Calculated results with some random noise added

At the approximate HSE06 level, the Ca(Hf)-Ba(Hf) associate in monoclinic hafnium oxide shows a binding energy (positive if they attract) (Ba_Hf(-2) + Ca_Hf(-2) → Ba_Hf–Ca_Hf(-4)) of -0.29 eV.
According to approximate HSE06, the Ti(Al)-Si(Al) associate in sapphire (alumina) has a binding energy (positive if they attract) (Si_Al(0) + Ti_Al(-1) → Si_Al–Ti_Al(-1)) of 1.54 eV.